{"formula": "Ba₆Sr₂ZnGa₅SnPt₄", "sg": "Cm", "xc": "ML-r²SCAN", "Poisson ratio": 0.308}
{"formula": "In₂Co₄Ir₂Pd₃ intermetallic", "sg": "P6̄m2", "xc": "ML-r²SCAN", "lowest-energy plasmon [eV]": 15.1}